Ba16Sn3Ti12RuO48 (P1) by ML-r2SCAN meta-GGA => cohesive energy 6.18 eV/atom
CaCuZn (P63/mmc) by ML-r2SCAN meta-GGA => cohesive energy 2.64 eV/atom
Rb4K4H3Br2Cl3 (Cmmm, orthorhombic) by ML-r²SCAN+rVV10 => cohesive energy 2.76 eV/atom
Cu6CoMg16Y (P3m1, trigonal) by ML-r2SCAN meta-GGA => cohesive energy 2.50 eV/atom
AlKPo2O8 (C2/c, monoclinic) by ML-r2SCAN meta-GGA => cohesive energy 3.93 eV/atom
Sc2Y3Sb4Te (P4/mmm, tetragonal) by ML-r2SCAN meta-GGA => cohesive energy 4.57 eV/atom
Cu5Ge6SeS14 (P6_3/mmc, hexagonal) by ML-r²SCAN+rVV10 => cohesive energy 3.87 eV/atom
AuPd2Ir (P4/mmm, tetragonal) by ML-r2SCAN meta-GGA => cohesive energy 4.61 eV/atom
WPt10Re3Ta2 (Fm-3m, cubic) by ML-r2SCAN meta-GGA => cohesive energy 6.81 eV/atom
GeHf (P2_13, cubic) by ML-r²SCAN+rVV10 => cohesive energy 6.00 eV/atom
Cd2Ag3B (P4_132, cubic) by ML-r2SCAN meta-GGA => cohesive energy 2.67 eV/atom
BiIn2ScSe6 (P21/m) by ML-r²SCAN+rVV10 => cohesive energy 3.73 eV/atom
RaP5 (Pnma, orthorhombic) by ML-r2SCAN meta-GGA => cohesive energy 3.59 eV/atom
Cu4LaSb2 (R-3m, rhombohedral) by ML-r2SCAN meta-GGA => cohesive energy 3.85 eV/atom
SrCo2P4 (I4/mmm) by ML-r2SCAN meta-GGA => cohesive energy 4.19 eV/atom
Y2SrSe4 (P2/m, monoclinic) by ML-r²SCAN+rVV10 => cohesive energy 5.29 eV/atom